crystal	symmetry	method	result
Bi₂SiO₅	P4̄n2	ML-HSE06 hybrid DFT	ε_∞ 4.44
Ca₂La₃Sb₃O₁₄	R3̄m	ML-HSE06 hybrid DFT	ε_∞ 3.73
Sr₃ZnPtO₆	R3̄c	ML-HSE06 hybrid DFT	ε_∞ 4.07
Mg₈GeSe₇S₂	Pmn2₁	ML-r2SCAN and r2SCAN+rVV10	ε_∞ 4.87
LaCrGeO₅	Pbam	ML-r2SCAN+U and HSE06	ε_∞ 4.10
AlPON2	P63/mmc	ML-r2SCAN meta-GGA	high-frequency dielectric constant ε_∞ (r2SCAN) 3.90
C₁₅H₁₂O₄	P2₁	ML-HSE06 hybrid DFT	ε_∞ 2.89
AgC₂N₃	Cmcm	ML-r2SCAN meta-GGA	high-frequency dielectric constant ε_∞ (r2SCAN) 3.71
KSbO(OH)₄	P1̄	ML-HSE06 hybrid DFT	ε_∞ 2.51
Sr₂SiO₄	P4₃22	ML-r2SCANh	ε_∞ 3.01
Cs₄K₄BeCdSb₄	P1̄	ML-r2SCAN and r2SCAN+rVV10	ε_∞ 5.71
Ca2OBr2	P21/m	ML-r2SCAN+U and HSE06	ε_∞ 3.17
MgScSi3BO10	P-1	ML-r2SCAN meta-GGA	high-frequency dielectric constant ε_∞ (r2SCAN) 2.91
MgAgAuSnSe₄	C2	ML-r2SCAN and r2SCAN+rVV10	ε_∞ 7.58
TaIO₅	Pm	ML-r2SCAN meta-GGA	high-frequency dielectric constant ε_∞ (r2SCAN) 4.55
Y₃₆W₅MoO₇₂	P1̄	ML-r2SCANh	ε_∞ 4.04